Estimates from a network trained on simulations for possibly hypothetical materials (not simulated directly).

| crystal | space group | case | functional | remark | result |
|---|---|---|---|---|---|
| tetragonal CrZnMg2N4 | I-42m | (001) surface, from the bulk band edges | ML-r²SCAN | - | ionization potential (IP) 4.46 eV |
| cubic TaZr3C4 | Pm-3m | neutral Va_Ta defect, Ta-rich | ML-r²SCAN | - | energy of formation 6.63 eV |
| RaMg2Sb2 | P-3m1 | interstitial Mg, in the growth that favours it most | ML-r²SCAN+rVV10 with HSE06 band edges | further charges may be stable | energy of defect formation with the Fermi level at the gap centre 0.50 eV |
| PbTiO3/Sr0.5Ca0.5ZrO3 interface, pseudomorphic on SrTiO3(001) | - | - | an ML model of a dielectric-dependent hybrid + SOC | this method failed a lab check | valence band step from Sr0.5Ca0.5ZrO3 to PbTiO3 1.56 eV |
| InAlSb (31.25% In)/In0.9375Al0.0625As0.125P0.875 interface, pseudomorphic on InAs(001) | - | - | ML-HSE06 + SOC | this method failed a lab check | valence band step from In0.9375Al0.0625As0.125P0.875 to In0.3125Al0.6875Sb 0.69 eV |
| monoclinic AlGaCu2Se2S2 | C2 | Mn_Al defect, in the growth that favours it most | ML-r²SCAN with HSE06 band edges | further charges may be stable | energy of defect formation with the Fermi level at the gap centre -0.10 eV |
| rhombohedral cobalt monocarbide (CoC) | R-3m | - | ML-r²SCAN+rVV10 | - | free-carrier plasma frequency 3.39 eV |
| tetragonal Co3Sc4B | P4/mmm | - | ML-r²SCAN | - | E_f -0.30 eV per atom |